These calculated values have been blurred a little, so none is exact.

For a C_{P}-Cd_{In} pair in zincblende InP (remark: C_P–Cd_In can rearrange into a lower defect), approximate HSE06 hybrid DFT gives the E_bind (energy cost of separating the pair) for neutral defects as about 0.37 eV.
With the approximate HSE06 hybrid DFT functional, the E_bind (energy cost of separating the pair) for neutral defects for a C_{S}-N_{S} pair in 2H-WS2 (P6_3/mmc) works out to about 0.06 eV.
Evaluating the E_bind (energy cost of separating the pair) for neutral defects for a Cl_{Se}-Mo_{W} pair in 2H-WSe2 with approximate HSE06 hybrid DFT gives 0.34 eV.
With the approximate HSE06 hybrid DFT functional, the E_bind (energy cost of separating the pair) for neutral defects for F on O's site next to Y on La's site in hexagonal La2O3 (P-3m1) (remark: a level of F_O(0) may be missing) works out to about -0.11 eV.
Density functional theory with approximate HSE06 hybrid DFT puts the E_bind (energy cost of separating the pair) for neutral defects for a vacancy of Cu next to interstitial H in Cu2O (Pn-3m) (remark: the host may rearrange around v_Cu(0)) at about 2.76 eV.
Result for a F_{O}-Mg_{Si} pair in alpha-quartz SiO2 (remark: the host may rearrange around F_O(0); the host may rearrange around Mg_Si(0)), approximate HSE06 hybrid DFT level, E_bind (energy cost of separating the pair) for neutral defects: 6.0 eV.
